Surrogate-model predictions for possibly hypothetical materials:

glassy Te-Ge-S (27 at.% Ge and 9 at.% S, balance Te) by ML-r2SCAN+rVV10 (remark: a learned potential made the glass) -> ΔE_f 0.03 eV per atom
NaF(100) [Fm-3m]/BaHCl(001) [P4/nmm] by ML-r2SCAN+rVV10 (remark: this method failed a lab check) -> work per unit area to separate the interface into two free surfaces 0.22 J/m^2
Ta5Ga2Ge (No. 140), tantalum diffusion via vacancies, path: the easiest by ML-r2SCAN on a learned potential's paths -> migration energy 2.08 eV
LaVCrHgO8 (No. 2), point defect In_La, growth conditions giving the lowest defect formation energy by ML-r2SCAN with HSE06 band edges (remark: further charges may be stable) -> ΔH_f (E_F = E_VBM + E_g/2) 1.45 eV
KAgReCl6 (P-31c) by ML-r2SCAN+rVV10 -> heat of formation -1.19 eV per atom
glassy aluminum barium tantalum hafnium oxide (Ba/(Al+Ba+Ta+Hf) = 0.28, Ta/(Al+Ba+Ta+Hf) = 0.22, Hf/(Al+Ba+Ta+Hf) = 0.13) by ML-r2SCAN with HSE06's shift (remark: a learned potential made the glass; this method failed a lab check) -> estimated optical band gap E_g from the Tauc plot 5.33 eV
Ho4BS3 (Cmmm), (201) surface by ML-r²SCAN -> vacuum work function 2.84 eV
Ta3B4 on GaAs(110) by ML-r²SCAN -> interfacial energy 1.71 J/m^2